Estimates only: a machine-learned model predicted what each named method would give, and no value below is a calculation or measurement. Some random noise has been added.

The predicted film-substrate work of separation (including relaxation, with the impurity remaining on the surface where it is more stable) for a film of Ag(111) on fluorite-structured CoSi<sub>2</sub>(111) with a sheet density of 2.3e14 O atoms per cm² at the interface (remark: this method has passed no lab check, and failed one on pairs that react), using ML-predicted r2SCAN+rVV10, is 2.0 J/m^2.
Using ML-predicted HSE06, we find that the binding energy (positive if they attract) (between neutral defects) for Nb on Si's site next to Ru on Si's site in diamond cubic Si (Fd-3m) is about 2.4 eV.
Applied to the Na_i defect where Cd meets Si(110) (remark: an idealized interface), ML-predicted r²SCAN gives the interfacial segregation energy as -1.6 eV.
The value we adopt for the ML-predicted HSE06 binding energy (positive if they attract) (between neutral defects) of a pair made of aluminum at the germanium position and bismuth at the silicon position ($\mathrm{Al_{Ge}}$–$\mathrm{Bi_{Si}}$) in zinc-blende Si$_{0.5}$Ge$_{0.5}$ (modeled as an ordered alloy) is 1.5 eV.
The ML-predicted HSE06 prediction for the binding energy E_b (neutral defects, positive if bound) of interstitial S next to interstitial vanadium in zinc-blende SiGe (F-43m, an ordered alloy) is about 1.01 eV.
Within the ML-predicted HSE06 approximation, the complex binding energy (neutral pair from neutral constituents, positive = bound) for the Bi–H complex (Bi_{Hf}–H_{O}) in monoclinic hafnium oxide (P2_1/c, No. 14) takes the value 3.86 eV.
ML-predicted HSE06 puts the binding energy E_b (neutral defects, energy cost of separating the pair) for Pt at a substitutional site next to a B interstitial in diamond cubic Si (Fd-3m, #227) at about 1.94 eV.
Here the E_bind (neutral defects, positive if bound) for the Al–Pt complex (Al_i–Pt_Ge) in α-germanium is given by ML-predicted HSE06 as about 2.48 eV.
Going by ML-predicted HSE06, the interstitial binding energy (relative to the existing neutral cluster and a distant neutral interstitial, positive if bound) for the vacancy-centred Ge3V cluster in diamond cubic Si with Zn at an interstitial site attached should be about 5.00 eV.
The ML-predicted r²SCAN relaxed film-substrate work of separation for Au(111) bonded to rutile-structured RuO<sub>2</sub>(110) with O at a dose of 6.8e14 cm^-2 in between (remark: not checked against measurements) is 0.7 J/m^2.
In ML-predicted r²SCAN, the dopant segregation energy associated with an extra Co atom between lattice sites located at the Ge(001)/ZrN (rock salt) boundary (remark: an idealized interface) is -2.3 eV.
